Approximate values: calculated results with some random noise added.

The table lists the approximate r2SCAN meta-GGA (-3/-5) defect level above the top of the valence band for a defect pair of substitutional P on the Si site and a Si vacancy defect (P_Si–Vac_Si) in hafnon (HfSiO4) (remark: P_Si–v_Si(-3) may not be converged; P_Si–v_Si(-5) has rearranged away from the named sites; P_Si–v_Si(-5) may not be converged; P_Si–v_Si can rearrange into a lower defect) as 5.56 eV.
The short answer is that the approximate r2SCAN meta-GGA migration energy (Em) for three-dimensional transport for Mg_i diffusion in rhombohedral YOF (q = +2) (remark: The lowest form's or the saddle's largest moves, in the smaller cell and then in HSE06, add up to over 0.8 Å, so HSE06's value is less sure) is 2.8 eV.
Turning to Ga migration by the vacancy mechanism in TiO2 (I41/amd, anatase, on Ti's site, paired with a vacancy of Ti, charge -5) (remark: The guest and the vacancy have formal charges of one sign, so they may repel, and be kept together only by the definition), the approximate HSE06 hybrid DFT migration energy along [0 1 0] amounts to 2.40 eV.
Turning to N on O's site next to Si on In's site in bixbyite In2O3 (Ia-3), the approximate HSE06 hybrid DFT pair binding energy (neutral pair from neutral constituents, positive = bound) amounts to about 1.29 eV.
In this work, the pair binding energy ((Be_Ga–Ti_Ga)^+1 from Be_Ga^0 + Ti_Ga^+1, positive = bound) for Be on Ga's site next to Ti on Ga's site in β-Ga2O3 (C2/m) at the approximate HSE06 hybrid DFT level is -0.12 eV.
The approximate r2SCAN+rVV10 with HSE06 band edges result for the conduction-band offset (SrAgP minus MnO2) of SrAgP(10-10) [P6_3/mmc]/manganese dioxide (100) [P4_2/mnm] is 0.36 eV.
The value we adopt for the approximate HSE06 hybrid DFT pair binding energy (neutral pair from neutral constituents, positive = bound) of Y on Zr's site next to a vacancy of O in ZrSiO4 (I41/amd) is about 3.4 eV.
The predicted pair binding energy (neutral pair from neutral constituents, positive = bound) for a defect pair of substitutional C on the B site and a B vacancy defect (C_B–Vac_B) in hexagonal BN (remark: v_B can rearrange into a lower defect), using approximate HSE06 hybrid DFT, is about 3.98 eV.
Method: approximate r2SCAN (Ansatz, on a learned potential's structure, grain ang: 14, mesh ang: 32, relaxed ang: 9); property: GB segregation energy E_seg per defect; structure: the Ru (10-12) grain boundary (structure 2) with interstitial C at site 3 and substitutional C at the loose site; value: -0.1 eV.
Within approximate r2SCAN meta-GGA, the rigid work of separation for crystalline Nb3MoN4/hafnium oxide, with 2 interfacial O atoms per nm² (remark: a learned potential made the glass) comes to about 3.9 J m⁻².
Approximate HSE06 hybrid DFT | a defect pair of a N self-interstitial and a N self-interstitial (N_i–N_i) in AlN | (+1/0) defect level above the top of the valence band | about 2.7 eV
Approximate r2SCAN+rVV10 with HSE06 band edges puts the valence-band offset (SrN2O6 minus InSe) for Pa-3 SrN2O6(111) on P-6m2 InSe(0001) at -4.45 eV.
System: the Cu interstitial at the interface between Ge and the Si(110) substrate (1.59×10¹⁴ atoms/cm²) (remark: another sort of site lies lower); functional: approximate HSE06 hybrid DFT; segregation energy from bulk Si: 0.06 eV.
Result for a defect pair of substitutional C on the N site and H in an interstitial position (C_N–H_i) in β-Si3N4 (P6_3/m, No. 176), approximate HSE06 hybrid DFT level, metastable (+2/+1) defect level above the top of the valence band: about 0.46 eV.
For Cr_i diffusion in monoclinic HfO2 (q = +3, unpaired electrons: 3), the approximate r2SCAN meta-GGA migration energy along [1 0 1] is about 2.6 eV.
